Surrogate-model predictions for known or invented materials (not calculations):

Ca2LaPaO6 in Pc, Ti on Pa's site, in the growth that favours it most by ML-r2SCAN with HSE06 band edges (remark: further charges may be stable) → formation energy E_f of the defect with charge +1 for a Fermi level at the top of the valence band 0.3 eV
As2S3 in Pnma, #62, molybdenum incorporated on the arsenic sublattice (Mo_As), at the chemical potential limit most favorable to the defect by ML-r2SCAN+rVV10 with HSE06 band edges (remark: further charges may be stable) → formation energy E_f of the defect with charge +1 for a Fermi level at the top of the valence band 0.9 eV
SrBa3O4 in Cmmm, #65, lanthanum incorporated on the strontium sublattice (La_Sr), at the chemical potential limit most favorable to the defect by ML-r2SCAN with HSE06 band edges (remark: further charges may be stable) → formation energy E_f of the defect with charge +1 for a Fermi level at the top of the valence band -3.5 eV
SnAg2OS2 in P2_1, #4, antisite oxygen on the sulfur sublattice (O_S), at the chemical potential limit most favorable to the defect by ML-r2SCAN+rVV10 with HSE06 band edges (remark: further charges may be stable) → formation energy E_f of the defect with charge +1 for a Fermi level at the top of the valence band 0.8 eV
Ga4CdP4S in R3m, #160, indium incorporated on the cadmium sublattice (In_Cd), at the chemical potential limit most favorable to the defect by ML-r2SCAN with HSE06 band edges (remark: further charges may be stable) → formation energy E_f of the defect with charge +1 for a Fermi level at the top of the valence band -0.9 eV
Gd3Zr4Sb7Ru2Pt3 in Cm, #8, iodine incorporated on the gadolinium sublattice (I_Gd), at the chemical potential limit most favorable to the defect by ML-r2SCAN+rVV10 with HSE06 band edges (remark: further charges may be stable) → formation energy E_f of the defect with charge +1 for a Fermi level at the top of the valence band 1.6 eV
CdAg2GeTeSe3 in Cm, #8, hydrogen at an interstitial site (H_i), at the chemical potential limit most favorable to the defect by ML-r2SCAN+rVV10 with HSE06 band edges (remark: further charges may be stable) → formation energy E_f of the defect with charge +1 for a Fermi level at the top of the valence band 1.0 eV
Lu2BaTe4 in Pnma, #62, antisite tellurium on the barium sublattice (Te_Ba), at the chemical potential limit most favorable to the defect by ML-r2SCAN with HSE06 band edges (remark: further charges may be stable) → formation energy E_f of the defect with charge +1 for a Fermi level at the top of the valence band 1.2 eV
Zn3SrO4 in Cm, #8, aluminum incorporated on the zinc sublattice (Al_Zn), at the chemical potential limit most favorable to the defect by ML-r2SCAN with HSE06 band edges (remark: further charges may be stable) → formation energy E_f of the defect with charge +1 for a Fermi level at the top of the valence band -2.5 eV
PbBa2O4 in I4/mmm, #139, barium vacancy (V_Ba), at the chemical potential limit most favorable to the defect by ML-r2SCAN with HSE06 band edges (remark: further charges may be stable) → formation energy E_f of the defect with charge +1 for a Fermi level at the top of the valence band 3.1 eV
MnB2O4 in Pbcn, #60, oxygen vacancy (V_O), at the chemical potential limit most favorable to the defect by ML-r2SCAN with HSE06 band edges (remark: further charges may be stable) → formation energy E_f of the defect with charge +1 for a Fermi level at the top of the valence band 0.1 eV
SnCsSe3 in P-1, #2, fluorine incorporated on the selenium sublattice (F_Se), at the chemical potential limit most favorable to the defect by ML-r2SCAN+rVV10 with HSE06 band edges (remark: further charges may be stable) → formation energy E_f of the defect with charge +1 for a Fermi level at the top of the valence band -0.1 eV